ML-r²SCAN predicts that the triclinic Pa$_2$Sn$_4$O$_9$ (1$\bar{1}$0) surface (P1) has a surface formation energy of 0.4 J/m².

ML-PBEsol+SOC predicts that hexagonal Ir$_2$Sn$_3$ (P6$_3$/mmc) has an intrinsic resistivity at 300 K of 21 micro-ohm cm.

ML-HSE06+SOC gives the junction between AlAsP (P content 93.75%) and In$_{0.25}$Al$_{0.6875}$Ga$_{0.0625}$As, strained to InAs (001) (remark: this method failed a lab check) a valence band offset ΔE$_v$ (positive if lower in In$_{0.25}$Al$_{0.6875}$Ga$_{0.0625}$As) of -0.2 eV.

ML-HSE gives the rhombohedral SiOTe$_3$ (10$\bar{1}$7) surface (R$\bar{3}$) (from the bulk band edges) an IP of 5.2 eV.

ML-r²SCAN+rVV10 gives amorphous Si69La27B4 oxynitride with 10% N (remark: a learned potential made the glass) an E-modulus of 77 GPa.

ML-r²SCAN+rVV10 with HSE06 band edges predicts that CuAl$_2$(110)/GaAs(111)B (remark: this method failed a lab check) has an E$_c$ − E$_F$ at the interface of 0.9 eV.

ML-r²SCAN predicts that the (10-11) surface of TiTa2B6 (P6/mmm) has a surface formation energy of 2.4 J/m².

ML-r²SCAN+rVV10 gives 2L-ScI$_3$ (remark: this method failed a lab check) a W$_{sep}$ of 0.19 J/m².